ML-r2SCAN gives Sr3InB3O9 (R-3, #148) a hole mass of 13.7 mₑ.
ML-r²SCAN+U gives CaFeVO4 (P21/c) a hole mass of 6.7 mₑ.
ML-r²SCAN+rVV10 gives C10H6O4 (P21/c, #14) a hole mass of 4.7 mₑ.
ML-r2SCAN predicts that Fe6VPO14 (P1, #1) has a hole mass of 9.0 mₑ.
ML-r2SCAN gives AlAcSeO6 (P312, #149) a hole mass of 3.8 mₑ.
ML-r²SCAN+rVV10 predicts that NF3 (C2/m) has a hole mass of 8.1 mₑ.
ML-r²SCAN+rVV10 gives Sb5O7Cl (P21/c) a hole mass of 2.33 mₑ.
ML-r²SCAN+rVV10 gives C10H8ClNO3 (P21, #4) a hole mass of 8.3 mₑ.
ML-r²SCAN+U gives Mg3CdV2F12 (Cmm2) a hole mass of 24.3 mₑ.
ML-r²SCAN+rVV10 predicts that Mg4Te3S (P2/c) has a hole mass of 0.61 mₑ.
ML-r2SCAN predicts that Hg2Cd8Na3S3F35 (P-1, #2) has a hole mass of 15.9 mₑ.
ML-HSE06 with spin-orbit coupling where it matters, averaged at 300 K, over all directions predicts that Li2BeGeSe2S2 (Pc) (carriers: holes) has a ⟨mh*⟩ (HSE06) of 0.77 mₑ.
ML-r²SCAN+rVV10 predicts that Hf4CsON5 (P-1, #2) has a hole mass of 1.75 mₑ.
ML-r2SCAN gives InLu3S6 (R3, #146) a hole mass of 1.13 mₑ.
ML-r2SCAN predicts that GdTa2O6 (P-1) has a hole mass of 5.3 mₑ.
ML-r2SCAN gives Zn2Ca2Sb2HCl (R3, #146) a hole mass of 0.46 mₑ.